Surrogate-model predictions for materials that may not exist

Calculations on Si/Ir site exchange in La7Cr2GaSi21Ir7 in Cmm2 (charge: 0) with ML-r²SCAN yield an energy cost of swapping two nearby atoms of 1.03 eV.
With ML-r²SCAN, we obtain for Al/Ga site exchange in AlGaNiSn in Cmcm (charge: 0) an energy cost of swapping two nearby atoms of 0.17 eV.